| crystal | space group | system | functional | remark | ε(-1/0) − E_v [eV] |
|---|---|---|---|---|---|
| In₄As₂Se₃ | Imm2 | Te_Se | ML-r2SCAN+rVV10 with HSE06 band edges | further charges may be stable | 1.36 |
| CaMg₃SiN₄ | I4₁/a | Li_Ca | ML-DD-RSH-CAM | further charges may be stable | 1.01 |
| SrZnAsH | P4/nmm | Zn_Sr | ML-HSE | further charges may be stable | 0.90 |
| BeSiAsP | Cc | Sc_Be | ML-HSE | further charges may be stable | 1.82 |
| Rb₂SbTe₃ | C2/m | O_Sb | ML-HSE | further charges may be stable | 0.56 |
| LiScO₂ | R3̄m | V_Sc | ML-HSE | further charges may be stable | 1.15 |
| Cu₂InGaTe₂Se₂ | C2 | Bi_Te | ML-r2SCAN+rVV10 with HSE06 band edges | further charges may be stable | 0.17 |
| ZrI₂ | P2₁/m | Te_I | ML-r2SCAN+rVV10 with HSE06 band edges | further charges may be stable | 0.45 |
| Ag₂SnTeS₂ | Cmc2₁ | Ni_Sn | ML-r2SCAN+rVV10 with HSE06 band edges | further charges may be stable | 0.39 |
| BaZrF6 | Cmme | S on F's site | ML-r2SCAN with HSE06 band edges | further charges may be stable | 4.72 |
| ZnGaAsS | R3m | Li_Zn | ML-HSE | further charges may be stable | 0.03 |
| Ca₄AlNbO₈ | P2₁/c | V_Nb | ML-r2SCAN with HSE06 band edges | further charges may be stable | 1.60 |